Output of a DFT surrogate for known or invented materials (not calculations).

We ran ML-r2SCAN meta-GGA on Ca6V3SbO16 (P23) and found that its estimated band-gap energy is 3.87 eV. When In2Rh4LaMg (P-6m2) is calculated with ML-r2SCAN meta-GGA, the estimated band-gap energy is 0.00 eV. We ran ML-r2SCAN+U on CoAt3 (C222) and found that its estimated band-gap energy is 0.65 eV. When SmYTa15Tl (P-1) is calculated with ML-r2SCAN meta-GGA (remark: 4f levels left out), the estimated band-gap energy is 0.00 eV.